Estimated by a model fitted to DFT

ML-HSE06 run on zinc-blende InP, Cd_In-Ga_In pair finished: binding energy (positive if they attract) (Cd_In(-1) + Ga_In(0) → Cd_In–Ga_In(-1)) = 0.01 eV
ML-HSE06 run on monoclinic HfO2, C_O-Na_i pair (remark: shallow levels aren't counted) finished: 0/-1 transition level relative to the CBM (downward) = 2.93 eV
estimated HSE06 run on cubic Y2O3 (Ia-3), beryllium on the yttrium site paired with a Zn_Y substitution finished: pair binding energy (Be_Y(+1) + Zn_Y(+1) → Be_Y–Zn_Y(+2)) = 1.09 eV
ML-HSE06 run on hafnon, HfSiO4, Re on Hf's site next to interstitial Na finished: binding energy in the neutral charge state = 2.58 eV
ML-estimated r2SCAN run on ZrO2, Ru(i) in the +2 charge state, tetragonal finished: migration barrier = 2.68 eV
surrogate r2SCAN run on Rh (Fm-3m), vacancy-assisted F on Rh sites (with V_Rh), fcc finished: migration energy = 1.06 eV
ML-predicted HSE06 run on α-quartz SiO2, substitutional calcium on the silicon sublattice paired with a copper atom at an interstitial site (remark: shallow levels aren't counted) finished: energy of the +1/0 transition above the valence band top = 2.42 eV
surrogate r2SCAN run on wurtzite AlN, N-site P with an adjacent N vacancy [+3] finished: migration barrier = 3.2 eV
ML-predicted r2SCAN run on CoSi2 (Fm-3m), Te on the Co site paired with a Co vacancy, fluorite-type finished: migration barrier = 3.1 eV
estimated r2SCAN run on Ga2O3 (C2/m), scandium migration by the interstitial mechanism, β-phase, charge +3 finished: migration barrier = 0.82 eV
surrogate r2SCAN run on Y3Al5O12 (Ia-3d), -1 state of the As interstitial, garnet finished: hopping barrier for long-range diffusion = 0.72 eV
ML-HSE06 run on bixbyite In2O3, complex of the Ni-on-In substitution and a vacancy left by a missing In atom at nearest-neighbour separation finished: complex binding energy with E_F at the host's own trapped hole's level = 0.29 eV
ML-estimated HSE06 run on rhombohedral LaAlO3, Se on the O site next to a N_i interstitial finished: binding energy in the neutral charge state = 0.09 eV
ML-estimated HSE06 run on rock-salt MgO, Ga substituting for Mg adjacent to the Ni interstitial finished: charge-conserving binding energy for Ga_Mg(+1) + Ni_i(0) → Ga_Mg–Ni_i(+1) = 0.38 eV
estimated HSE06 run on Hf0.5Zr0.5O2 in hafnia's polar orthorhombic form, with Hf and Zr in alternate (001) planes, P atom occupying a Hf site paired with S substituting for O finished: pair binding energy at total charge -1 = 1.28 eV
ML-predicted HSE06 run on crystalline InGaZnO4, with Ga and Zn ordered in rows, Li interstitial paired with one Be atom in place of a host In atom at nearest-neighbour distance finished: binding energy for E_F pinned at mid-gap = 0.92 eV
ML-predicted HSE06 run on α-Al2O3 (R-3c), Te-on-O substitution with substitutional F on the O site as its nearest neighbour finished: binding energy (positive if they attract) (F_O(-1) + Te_O(0) → F_O–Te_O(-1)) = 1.39 eV
ML-HSE06 run on Ge-I, complex of a single Na interstitial and the V_Ge defect at nearest-neighbour separation finished: binding energy of the -3 complex = 1.51 eV
surrogate HSE06 run on 2H-MoS2, complex of substitutional fluorine on the sulfur sublattice and a sodium interstitial finished: binding energy (positive if they attract) (F_S(0) + Na_i(+1) → F_S–Na_i(+1)) = 0.1 eV
estimated r2SCAN run on SiC (P63mc), Mn on interstitial sites in charge state +1, 4H finished: migration barrier = 2.86 eV
ML-predicted HSE06 run on zinc-blende GaP, La_Ga-Ti_Ga complex finished: binding energy associated with La_Ga(0) + Ti_Ga(0) → La_Ga–Ti_Ga(0) = 0.16 eV
ML-estimated HSE06 run on ZnSe (F-43m), interstitial P atoms with charge -1, zinc-blende finished: kinetic barrier to long-range diffusion = 0.88 eV
surrogate HSE06 run on AlAs (F-43m), P migration by the interstitial mechanism, zinc-blende, charge -1 finished: activation energy for migration = 1.06 eV
surrogate HSE06 run on zinc-blende GaAs, C substituting for Ga and Se on the As sublattice side by side (remark: shallow levels aren't counted) finished: transition level above valence band (+2/0) = 0.57 eV
ML-HSE06 run on bulk hexagonal BN, substitutional P on the N site with one Cd atom in place of a host B atom as its nearest neighbour finished: binding energy (positive if they attract) (between neutral defects) = 1.56 eV
ML-r2SCAN run on BeO (P63mc), As migration by the interstitial mechanism, wurtzite, charge -1 finished: hopping barrier for long-range diffusion = 1.42 eV
surrogate HSE06 run on ceria (CeO2), Sr on the Ce site paired with a Ni interstitial finished: defect-pair binding energy for Sr_Ce(-2) + Ni_i(+2) → Sr_Ce–Ni_i(0) = 1.03 eV
surrogate HSE06 run on bulk 2H-WSe2, molybdenum substituting for tungsten next to a Zn_W substitution (remark: shallow levels aren't counted) finished: 0/-1 level, VBM-referenced = 0.37 eV
estimated HSE06 run on In0.5Ga0.5As, with In and Ga in alternate (001) planes (the real alloy is mostly random), Zn_In-Li_i pair finished: binding energy (positive if they attract) (Zn_In(-1) + Li_i(+1) → Zn_In–Li_i(0)) = 0.38 eV
surrogate HSE06 run on diamond, vacancy-mediated Bi_C (V_C partner), q = -2 finished: migration barrier = 9.82 eV
ML-estimated HSE06 run on orthorhombic Si2N2O, one H atom in an interstitial position in the first coordination shell of the Cu_Si substitutional defect (remark: shallow levels aren't counted) finished: location of ε(-2/-4) above the valence band edge = 6.31 eV
ML-predicted HSE06 run on alpha-SnO (P4/nmm), As on O's site next to C on Sn's site finished: equilibrium binding energy at mid-gap = 1.58 eV